Machine-learning estimates, not calculations

ML-estimated r²SCAN+rVV10 run on CdTe(110)/Ba2ZnAs2(010) junction finished: work of separation (WoS) = 0.49 J/m²
ML-estimated r²SCAN+rVV10 run on Cu3Sn(100)/trigonal GeO2(10-10) junction (remark: this method failed a lab check: work of separation) finished: work of separation (WoS) = 2.24 J/m²
ML-estimated r²SCAN+rVV10 run on LaMg(100)/ZnSnP2(100) junction (remark: this method failed a lab check: work of separation) finished: work of separation (WoS) = 2.97 J/m²
ML-estimated r²SCAN+rVV10 run on CuGaSe2(110)/InGaSb2(100) [zincblende (110)] junction finished: work of separation (WoS) = 0.48 J/m²
ML-estimated r²SCAN+rVV10 run on RbLaS2(10-14)/RbO(001) junction finished: work of separation (WoS) = 0.22 J/m²
ML-estimated r²SCAN+rVV10 run on Zr5Ge3(10-10)/Ti2AlC(0001) junction finished: work of separation (WoS) = 3.98 J/m²
ML-estimated r²SCAN+rVV10 run on Na(110)/MgF2(100) (remark: this method failed a lab check: a work of adhesion's change between two substrates) finished: interfacial cleavage energy = 0.37 J/m²
ML-estimated r²SCAN+rVV10 run on Fm-3m Rh(111) on R-3m RbTbS2(10-14) (remark: this method failed a lab check: work of separation) finished: work of separation (WoS) = 1.59 J/m²
ML-estimated r²SCAN+rVV10 run on CaZnF4(001)/NaF(100) junction finished: work of separation (WoS) = 0.62 J/m²
ML-estimated r²SCAN+rVV10 run on P63/mmc Cd(10-10) on I4/mmm KAgO(101) (remark: this method failed a lab check: work of separation) finished: work of separation (WoS) = 0.63 J/m²
ML-estimated r²SCAN+rVV10 run on Ta3Al2C(110)/tetragonal YSi2(001) junction finished: work of separation (WoS) = 3.28 J/m²
ML-estimated r²SCAN+rVV10 run on RuAl(110)/WN(10-10) junction finished: work of separation (WoS) = 2.87 J/m²
ML-estimated r²SCAN+rVV10 run on TaNi2(001)/tetragonal GeO2(101) junction (remark: this method failed a lab check: work of separation) finished: work of separation (WoS) = 2.6 J/m²
ML-estimated r²SCAN+rVV10 run on Cu(001) on SiO2(110) (rutile structure) (remark: this method failed a lab check: a work of adhesion's change between two substrates) finished: interfacial cleavage energy = 0.93 J/m²
ML-estimated r²SCAN+rVV10 run on Pd13Te3(111)/TlSbTe2(01-12) junction (remark: this method failed a lab check: work of separation) finished: work of separation (WoS) = 2.12 J/m²
ML-estimated r²SCAN+rVV10 run on Pd4Se(110)/Cu3Sn(100) junction finished: work of separation (WoS) = 3.13 J/m²